Estimated by a model fitted to DFT

[ML-predicted HSE06] β-Si3N4 [P63/m], Al on Si's site next to Y on Si's site (remark: shallow levels aren't counted): transition level ε(0/-) measured down from the CBM = 4.92 eV
[ML-HSE06] Al1 N1, Se_N-Y_Al associate (remark: shallow levels aren't counted): donor ionization energy (+/0) = 0.57 eV
[ML-estimated HSE06] ordered Hf₀.₅Zr₀.₅O₂ [Pc, No. 7], Liᵢ-Liᵢ associate, alloy with ordered site occupancy (remark: shallow levels aren't counted): transition level ε(2+/0) measured down from the CBM = 0.62 eV
[surrogate HSE06] rutile SnO₂, Mn_Sn-Feᵢ associate (remark: shallow levels aren't counted): donor ionization energy (+/0) = 0.47 eV
[ML-estimated HSE06] 4H-SiC, La_Si-O_Si associate (remark: shallow levels aren't counted): transition level ε(2+/+) measured down from the CBM = 2.87 eV
[surrogate HSE06] anatase TiO₂ [I4₁/amd, No. 141], Be_Ti-Re_Ti associate (remark: shallow levels aren't counted): donor ionization energy (+/0) = 0.7 eV
[estimated HSE06] theta-Al₂O₃, Ca_Al-Y_Al associate (remark: shallow levels aren't counted): donor ionization energy (+/0) = 6.08 eV
[ML-HSE06] c-In₂O₃, Mn_In-Zn_In associate (remark: shallow levels aren't counted): donor ionization energy (+/0) = 1.62 eV
[surrogate HSE06] ceria (CeO₂) [Fm3̄m, No. 225], Ga_Ce-Coᵢ associate (remark: shallow levels aren't counted): transition level ε(3+/2+) measured down from the CBM = 2.81 eV
[ML-predicted HSE06] monoclinic HfO2 [P21/c], N on O's site next to a vacancy of O (remark: shallow levels aren't counted): transition level ε(-/2-) measured down from the CBM = 0.12 eV
[ML-predicted HSE06] In1 P1, Vac_P-Cᵢ associate (remark: shallow levels aren't counted): transition level ε(2+/+) measured down from the CBM = 1.12 eV
[ML-predicted HSE06] wurtzite GaN [P63mc], Sc on Ga's site next to W on Ga's site (remark: shallow levels aren't counted): transition level ε(3+/2+) measured down from the CBM = 1.99 eV
[ML-estimated HSE06] A-La₂O₃, C_La-Nb_La associate (remark: shallow levels aren't counted): transition level ε(+/-) measured down from the CBM = 1.42 eV
[ML-HSE06] c-BAs, Si_As-Sr_B associate (remark: shallow levels aren't counted): transition level ε(-/2-) measured down from the CBM = 0.13 eV
[estimated HSE06] BN [F-43m], Ga on B's site next to Ga on B's site (remark: shallow levels aren't counted): transition level ε(0/-) measured down from the CBM = 0.22 eV
[ML-estimated HSE06] wurtzite ZnO [P63mc], interstitial H next to interstitial Ni (remark: shallow levels aren't counted): transition level ε(3+/2+) measured down from the CBM = 2.13 eV